Estimated by a model fitted to DFT

We ran surrogate HSE06 on the nearest-neighbour configuration of Ge substituting for Ce and substitutional F on the O site in fluorite CeO2 and found that its binding energy (attraction positive) for F_O(+1) + Ge_Ce(-2) → F_O–Ge_Ce(-1) is 0.52 eV.
We ran ML-predicted HSE06 on Be on Al's site next to Nb on Al's site in wurtzite AlN and found that its binding energy when E_F lies at mid-gap is 1.25 eV.